Predictions of a model fitted to DFT for materials that may not exist:

## orthorhombic Rh6Ti11Zn9 (No. 53)
ML-r2SCAN results
plasma energy ħω_p: 1.9 eV

## tetragonal AsAuCuNi4Rh3W3 (No. 139)
ML-r2SCAN results
shear modulus G: 79 GPa

## orthorhombic BFeO3 (No. 62), neutral vacant iron site, at the Fe-rich extreme
ML-r2SCAN+U results
energy of formation: 8.4 eV

## monoclinic Cd5O7 (No. 12)
ML-r2SCAN+rVV10 results
predicted Eg: 0.3 eV

## monoclinic Be2FN3Ni3 (No. 11)
ML-HSE06 results
remark: without LO-TO splitting
highest optical phonon frequency at Γ: 1032 cm⁻¹

## tetragonal AsSc4Se9Y5 (No. 139)
ML-HSE06 results
predicted Eg: 0.0 eV

## monoclinic BeF5In (No. 15)
ML-HSE06 results
predicted Eg: 7.1 eV

## glassy GeAsTe (atomic ratio Ge:As:Te = 40:26:34)
ML-r2SCAN results
remark: a learned potential made the glass
εs: 26